Estimates for ideal, clean interfaces

compound, functional, remark, W_sep [J/m²]
tetragonal FeNi(100) on a cubic ZrN(100) substrate, ML-predicted r2SCAN+rVV10, -, 2.5
zinc-blende BN(111)B on a B1 KF(100) substrate, ML-predicted r2SCAN+rVV10, -, 0.7
orthorhombic Ru2Si(010) on a cubic FeSi(110) substrate, ML-predicted r2SCAN+rVV10, this method failed a lab check: work of separation, 4.4
orthorhombic RuB2(001) on a TiSi2(010) (Fddd) substrate, ML-predicted r2SCAN+rVV10, -, 3.8
body-centered cubic Na(110) on a cubic K2O(110) substrate, ML-predicted r2SCAN+rVV10, this method failed a lab check: work of separation, 0.5
tetragonal Ta2Se(001) on an orthorhombic TiSi(210) substrate, ML-predicted r2SCAN+rVV10, -, 0.7
cubic IrP3(110) on a cubic Si(100) substrate, ML-predicted r2SCAN+rVV10, -, 2.4
rutile-type RuO2(101) on an orthorhombic MgB4(001) substrate, ML-predicted r2SCAN+rVV10, this method failed a lab check: work of separation, 3.8
cubic NiAl(110) on an orthorhombic perovskite BaPbO3(121) substrate, ML-predicted r2SCAN+rVV10, this method failed a lab check: work of separation, 3.2
tetragonal TaO2(101) on a body-centered cubic W(110) substrate, ML-predicted r2SCAN+rVV10, -, 3.7
orthorhombic PtSi(100) on a cubic CdS(110) substrate, ML-predicted r2SCAN+rVV10, this method failed a lab check: work of separation, 1.7
cubic ScS(100) on a cubic CdSe(110) substrate, ML-predicted r2SCAN+rVV10, this method failed a lab check: work of separation, 0.5
Pm-3n Cr3Si(110) on Im-3m Nb(110), ML-predicted r2SCAN+rVV10, -, 5.4
hexagonal NbSe2(0001) on a hexagonal Y5Ge3(10-10) substrate, ML-predicted r2SCAN+rVV10, -, 2.4
tetragonal CuInSe2(101) on a rhombohedral KHoS2(0001) substrate, ML-predicted r2SCAN+rVV10, -, 0.3
rhombohedral CuGaO2(01-12) on a tetragonal AgGaS2(101) substrate, ML-predicted r2SCAN+rVV10, -, 1
hexagonal MoC(10-10) on a tetragonal CuGaTe2(110) substrate, ML-predicted r2SCAN+rVV10, this method failed a lab check: work of separation, 1.4
cubic CaSe(100) on an orthorhombic BaZnF4(010) substrate, ML-predicted r2SCAN+rVV10, -, 0.8
Pnnm FeSe2(010) on P41212 TeO2(101), ML-predicted r2SCAN+rVV10, -, 0.4
P6/mmm ScB2(11-20) on I4/mmm SrGa4(103), ML-predicted r2SCAN+rVV10, -, 2.3
cubic C(100) on a cubic MgSe(100) substrate, ML-predicted r2SCAN+rVV10, -, 1.3
Li(110) on Y-ended YB2(0001) (aluminium diboride structure), ML-predicted r2SCAN+rVV10, "this method has passed no lab check, and failed one on pairs that react", 1.4
cubic NaF(100) on a tetragonal ThOTe(001) substrate, ML-predicted r2SCAN+rVV10, -, 0.2
ζ-Fe2N-type W2C(111) on a hexagonal Ti(0001) substrate, ML-predicted r2SCAN+rVV10, -, 5.3